Estimates, from a fitted model

Columns: ML-estimated lattice part of the thermal conductivity [W/(m K)]; ML-estimated formation enthalpy [eV/atom]; ML-estimated bulk modulus [GPa]; ML-estimated thermal conductivity [W m⁻¹ K⁻¹]; ML-estimated Debye temperature [K]
Ga4S3: 3.4 -0.71 42 1.97 310
RbGaSe2: 1.3 -1.1 24 1.47 170
CeScBi: 3.3 -0.79 56 2.59 190
GeMg: 3.0 -0.21 54 14.8 350
Ca9GdIn3As10: 1.2 -1.1 52 1.22 260
Ce5In2Bi6: 1.5 -0.9 59 0.92 160
TeFeSb: 5.6 -0.17 90 4.84 360
Nb0.8Co0.3Ir0.7Sb: 3.7 -0.47 160 3.60 300